Properties predicted by machine learning (not simulated directly)

We ran ML-r2SCAN on WSc (Fd3̄m, cubic) and found that its elastic stiffness constant C44 is 57 GPa.